compound; theory; remark; electron barrier [eV]
face-centered cubic aluminum (110) on an orthorhombic calcium stannate (001) substrate; ML-r2SCAN+rVV10 with HSE06 band edges; this method failed a lab check; 0.27
I-43d Cu15Si4(110) on P63/mmc BN(0001), fit 2; ML-r2SCAN+rVV10 with HSE06 band edges; this method failed a lab check; 2.38
Cu3Au-type VIr3 (100) on a B1 magnesium oxide (100) substrate; ML-r2SCAN+rVV10 with HSE06 band edges; this method failed a lab check; 2.99
tetragonal yttrium disilicide (001) on an orthorhombic GeAsSe (001) substrate; ML-r2SCAN+rVV10 with HSE06 band edges; this method failed a lab check; 0.75
NaCl-type indium monotelluride (100) on a cubic aluminum phosphide (110) substrate; ML-r2SCAN+rVV10 with HSE06 band edges; this method failed a lab check; 0.84
face-centered cubic gold (111) on a double perovskite Ba2MgMoO6 (111) substrate; ML-r2SCAN+rVV10 with HSE06 band edges; this method failed a lab check; 1.79
monoclinic Co2Al9 (001) on a tetragonal strontium orthotitanate (001) substrate; ML-r2SCAN+rVV10 with HSE06 band edges; this method failed a lab check; -0.05
cubic niobium-tin (110) on a cubic aluminum arsenide (110) substrate; ML-r2SCAN+rVV10 with HSE06 band edges; this method failed a lab check; 0.81
tetragonal molybdenum dioxide (001) on an orthorhombic lanthanum scandate (100) substrate; ML-r2SCAN+rVV10 with HSE06 band edges; this method failed a lab check; 2.72
cubic tantalum carbide (100) on an orthorhombic barium zinc oxysulfide (010) substrate; ML-r2SCAN+rVV10 with HSE06 band edges; this method failed a lab check; 0.46
hexagonal praseodymium (0001) on a MgAgAs-type HoAuSn (110) substrate; ML-r2SCAN+rVV10 with HSE06 band edges; "this method failed a lab check; 4f levels left out"; 0.14
hexagonal cadmium (10-10) on a trirutile zinc antimonate (101) substrate, fit 2; ML-r2SCAN+rVV10 with HSE06 band edges; this method failed a lab check; -0.26
Im-3m Fe(110) on Fm-3m PbS(100); ML-r2SCAN+rVV10 with HSE06 band edges; this method failed a lab check; -0.06
hexagonal LiPd (10-11) on a tetragonal boron arsenate (100) substrate; ML-r2SCAN+rVV10 with HSE06 band edges; this method failed a lab check; 1.34
P6/mmm SrPd5(10-10) on Fm-3m HfO2(110); ML-r2SCAN+rVV10 with HSE06 band edges; this method failed a lab check; 2.30
Pm-3m ZrIr3(100) on Cccm SrGa2Te4(110), fit 2; ML-r2SCAN+rVV10 with HSE06 band edges; this method failed a lab check; 0.16